A fitted model's guesses (not calculations).

Calculations on ordered RhSn₀.₅Ge₀.₅ in P2₁ with ML-r2SCAN yield a predicted band gap of 0.00 eV.